Estimates for ideal, clean interfaces

crystal & method & remark & result \\
\hline
Ca(111) on top of Pd-terminated delafossite-type PdCoO2(0001) & estimated r2SCAN+rVV10 & this method has passed no lab check, and failed one on pairs that react & interface separation energy 3.45 J m⁻² \\
HfSi(001) (Pnma) with a V3Si(111) (Pm-3n) overlayer & estimated r2SCAN+rVV10 & - & work of separation per unit area 3.92 J m⁻² \\
Au2O3(010) (Fdd2) with a MgBr2(0001) (P-3m1) overlayer & estimated r2SCAN+rVV10 & - & work of separation per unit area 0.33 J m⁻² \\
YPt3(110) (Pm-3m) with a NiMnSb(111) (F-43m) overlayer & estimated r2SCAN+rVV10 & - & work of separation per unit area 4.23 J m⁻² \\
R-3m PdCoO2(01-12) on Fm-3m NiSi2(111) & estimated r2SCAN+rVV10 & - & work of separation per unit area 2.17 J m⁻² \\
CaGa2As2(10-14) (R-3m) with a TiSi2(010) (Cmcm) overlayer & estimated r2SCAN+rVV10 & this method failed a lab check: work of separation & work of separation per unit area 1.68 J m⁻² \\
SrZrO3(001) (Pnma) with a ZrTe3(001) (P2_1/m) overlayer & estimated r2SCAN+rVV10 & this method failed a lab check: work of separation & work of separation per unit area 0.45 J m⁻² \\
MoTe2(001) (P2_1/m) with a Ru(10-10) (P6_3/mmc) overlayer & estimated r2SCAN+rVV10 & - & work of separation per unit area 1.99 J m⁻² \\
Si(111) (Fd-3m) with a Nb4O5(201) (P4_2/nmc) overlayer & estimated r2SCAN+rVV10 & this method failed a lab check: work of separation & work of separation per unit area 2.08 J m⁻² \\
Fd-3m ZrMo2(111) on F-43m AlP(110) & estimated r2SCAN+rVV10 & this method failed a lab check: work of separation & work of separation per unit area 3.15 J m⁻² \\
GaAs(111)B (F-43m) with a PtSn2(111) (Fm-3m) overlayer & estimated r2SCAN+rVV10 & this method failed a lab check: work of separation & work of separation per unit area 1.29 J m⁻² \\
BaSb2O6(10-12) (P-31m) with a LuIr2(100) (Fd-3m) overlayer & estimated r2SCAN+rVV10 & this method failed a lab check: work of separation & work of separation per unit area 3.07 J m⁻² \\
Li(110) (Im-3m) with a W(111) (Im-3m) overlayer & estimated r2SCAN+rVV10 & - & work of separation per unit area 2.5 J m⁻² \\
YPO4(100) (I4_1/amd) with an YGe(010) (Cmcm) overlayer & estimated r2SCAN+rVV10 & this method failed a lab check: work of separation & work of separation per unit area 0.97 J m⁻² \\
CsPbF3(100) (Pm-3m) with a Bi2MgO6(100) (P4_2/mnm) overlayer & estimated r2SCAN+rVV10 & - & work of separation per unit area 0.62 J m⁻² \\
Ca(111) on top of B-type pentoxide-type Ta2O5(100) & estimated r2SCAN+rVV10 & this method failed a lab check: a work of adhesion's change between two substrates & interface separation energy 1.82 J m⁻² \\